Surrogate-model predictions

Formula & Space group & System & Method & E$_{bind}$ for (Ba$_\text{Hf}$-N$_\text{i}$)$^{+3}$ formed from Ba$_\text{Hf}^{0}$ + N$_\text{i}^{+3}$ (energy released on pairing) [eV] \\
\hline
monoclinic HfO$_{2}$ & P2$_{1}$/c & Ba on the Hf site adjacent to an interstitial N atom & ML-predicted HSE06 & 1.14 \\